Cu1 Ni1 Sc1 Zr1 in F-43m, cubic was studied in ML-r2SCAN meta-GGA, where its reflectance (650 nm) equals 43.8 %. Within ML-r2SCAN meta-GGA, BiSc2In in Fm-3m is found to have a reflectance (650 nm) of 52.0 %. C1 Cu1 Na2 in Cmcm, orthorhombic was studied in ML-r2SCAN meta-GGA, where its reflectance (650 nm) equals 42.8 %. Within ML-r2SCAN meta-GGA, Nb3AuN in Cmcm is found to have a reflectance (650 nm) of 57.8 %. Within ML-r2SCAN+rVV10, Ba1 Ga2 Sb2 in P6_3/mmc, hexagonal is found to have a reflectance (650 nm) of 44.6 %. Ca6 In3 Ru4 Sn3 in R-3m, rhombohedral was studied in ML-r2SCAN meta-GGA, where its reflectance (650 nm) equals 52.2 %. B4 Ga8 Hf1 Pt7 in Cmmm, orthorhombic was studied in ML-r2SCAN meta-GGA, where its reflectance (650 nm) equals 53.0 %. Ca6 Pd2 Sn1 in Immm, orthorhombic was studied in ML-r2SCAN meta-GGA, where its reflectance (650 nm) equals 55.7 %. Al4 Au5 Ge1 in P4/mmm, tetragonal was studied in ML-r2SCAN meta-GGA, where its reflectance (650 nm) equals 77.4 %. Within ML-r2SCAN meta-GGA, As2 Ge1 Pb1 in I-42d, tetragonal is found to have a reflectance (650 nm) of 44.1 %. Within ML-r2SCAN meta-GGA, Ge3 Rh2 Zn6 in P-62m, hexagonal is found to have a reflectance (650 nm) of 57.5 %. MnNiPdAl in F-43m was studied in ML-r2SCAN meta-GGA, where its reflectance (650 nm) equals 49.5 %. Within ML-r2SCAN meta-GGA, Mg2 Ru1 Y6 in P-62m, hexagonal is found to have a reflectance (650 nm) of 51.7 %. Within ML-r2SCAN meta-GGA, Ni2 Pt1 Zr1 in Cmcm, orthorhombic is found to have a reflectance (650 nm) of 60.7 %. As1 Mo1 in P-6m2, hexagonal was studied in ML-r2SCAN meta-GGA, where its reflectance (650 nm) equals 46.8 %. Within ML-r2SCAN meta-GGA, In4 Ni1 Pt1 Sr2 in Amm2, orthorhombic is found to have a reflectance (650 nm) of 51.4 %.